{"formula": "PdIr2Zn3", "sg": "Cmmm", "xc": "ML-r2SCAN meta-GGA", "largest intraband plasma frequency [eV]": 6.30}
{"formula": "HfVAlS", "sg": "P-6m2", "xc": "ML-r2SCAN meta-GGA", "largest intraband plasma frequency [eV]": 2.36}
{"formula": "Ca8Fe3F2", "sg": "Cmmm", "xc": "ML-r2SCAN meta-GGA", "largest intraband plasma frequency [eV]": 1.91}
{"formula": "LaNi2Zn", "sg": "Pnma", "xc": "ML-r2SCAN meta-GGA", "largest intraband plasma frequency [eV]": 3.19}
{"formula": "BiRhSe2", "sg": "Cmmm", "xc": "ML-r2SCAN+rVV10", "largest intraband plasma frequency [eV]": 3.94}
{"formula": "Hf2NbN3", "sg": "C2/m", "xc": "ML-r2SCAN meta-GGA", "largest intraband plasma frequency [eV]": 6.82}
{"formula": "Pm3In4Si3Rh4", "sg": "I41/a", "xc": "ML-r2SCAN meta-GGA", "largest intraband plasma frequency [eV]": 2.81}
{"formula": "Y2Zn4Sn3Al", "sg": "P-4m2", "xc": "ML-r2SCAN meta-GGA", "largest intraband plasma frequency [eV]": 4.66}
{"formula": "Ti6Ni5Ir", "sg": "C2/m", "xc": "ML-r2SCAN meta-GGA", "largest intraband plasma frequency [eV]": 2.85}
{"formula": "Na3SrLiAl", "sg": "P6/mmm", "xc": "ML-r2SCAN meta-GGA", "largest intraband plasma frequency [eV]": 3.63}
{"formula": "CuYIr2Al", "sg": "Imm2", "xc": "ML-r2SCAN meta-GGA", "largest intraband plasma frequency [eV]": 4.97}
{"formula": "Pr2Mn3Cu12Hg2Pt9", "sg": "P63mc", "xc": "ML-r2SCAN meta-GGA", "largest intraband plasma frequency [eV]": 2.96}
{"formula": "Co3AlB", "sg": "I-42d", "xc": "ML-r2SCAN meta-GGA", "largest intraband plasma frequency [eV]": 2.90}
{"formula": "Ba2Ni4Si3P", "sg": "P4mm", "xc": "ML-r2SCAN meta-GGA", "largest intraband plasma frequency [eV]": 4.72}
{"formula": "Al3Zn2Co10Ru15", "sg": "P4/nmm", "xc": "ML-r2SCAN meta-GGA", "largest intraband plasma frequency [eV]": 4.54}
{"formula": "Mg2Zr3Sc5Ru4Rh3", "sg": "P4/mmm", "xc": "ML-r2SCAN meta-GGA", "largest intraband plasma frequency [eV]": 3.71}